Sr/AlN(10-10) interface by ML-r2SCAN => interface energy E_int 1.43 J/m^2
Ni(111) contact to single-layer GeSe by ML-r2SCAN+rVV10 => rigid work of separation 2.09 J/m^2
YMgIn in P-62m, (10-10) surface plane by an ML model of the study of adsorption in HSE06+D4 (starting from r2SCAN's structures) => energy of adsorption of H₂O from the D4-corrected HSE06 hybrid functional -1.21 eV
SrSmGa₃O₇ in Cmm2 by ML-r2SCAN => effective mass of holes 4.6 m_e
amorphous Co-B-Zr (14 at.% B and 14 at.% Zr, balance Co) by ML-r2SCAN (remark: a learned potential made the glass) => dens. 8.10 g/cm³
cubic HfIr₃(100)/cubic CoSi(100) by ML-r2SCAN+rVV10 (remark: this method failed a lab check) => ideal work of separation 4.73 J/m^2
Ti₂CS MAX phase, (0001) surface plane by an ML model of the study of adsorption in HSE06+D4 (starting from r2SCAN's structures) => HSE06+D4 adsorption energy of oxygen -2.19 eV
PtSi₃As₂ in P1, As-site Se by ML-DD-RSH-CAM (remark: further charges may be stable) => (1+/0) CTL above the VBM 0.67 eV